## sodium octafluoroprotactinate(V) (space group #139), (211) slab, from the bulk band edges
ML-HSE06 results
E_vac − E_VBM: 10.02 eV